Surrogate-model predictions

[estimated r2SCAN+rVV10] cubic TlBr(110) with an anti-ThCr2Si2-type Gd2BiO2(001) overlayer (remark: this method failed a lab check: work of separation): interface separation energy = 1.58 J/m2
[estimated r2SCAN+rVV10] hexagonal SrPd5(10-10) with a hexagonal Nb2GaC(0001) overlayer: interface separation energy = 4.83 J/m2
[estimated r2SCAN+rVV10] SnSe(100) (Pnma) with a cubic TaIr3(111) overlayer (remark: this method failed a lab check: work of separation): interface separation energy = 1.77 J/m2
[estimated r2SCAN+rVV10] orthorhombic LaCrO3(001) with a tetragonal SrMoO4(001) overlayer: interface separation energy = 1.01 J/m2